Learned estimates of DFT results (not simulated directly)

Calculations on hexagonal YCu5 (11-21)/cuprite Cu2O (110) with ML-r2SCAN+rVV10 (remark: this method failed a lab check) yield a work of separation of 2.85 J/m².
Calculations on substitutional yttrium on the mercury site (Y(Hg)) in HgTe (No. 11) (at the allowed chemical potentials that minimize its formation energy) with ML-r2SCAN+rVV10 with HSE06 band edges (remark: further charges may be stable) yield a formation energy with Fermi level in mid gap of 0.82 eV.
Calculations on a CuPtSr2(10-10) slab (No. 176) with ML-r2SCAN meta-GGA yield a work function of 2.36 eV.
With ML-DFT (PBEsol), we obtain for a Th5SiS4(100) slab (No. 111) a work function of 2.74 eV.
Calculations on substitutional selenium on the antimony site (Se(Sb)) in KSb (No. 14) with ML-r2SCAN+rVV10 with HSE06 band edges (remark: further charges may be stable) yield a transition level above valence band (0/-1) of 0.78 eV.
Calculations on amorphous Hf43Nb32Si16Ge9 oxide with ML-r2SCAN+rVV10 (remark: a learned potential made the glass) yield a formation energy of -3.11 eV/atom.
With ML-HSE06 hybrid DFT, we obtain for an AlNaBr4(101) slab (No. 62) (from the bulk band edges) an ionization energy of 7.96 eV.
Calculations on Al3Nb5 (No. 193) with ML-r2SCAN meta-GGA yield a mean linear thermal expansion at 300 K of 6.7 ppm/K.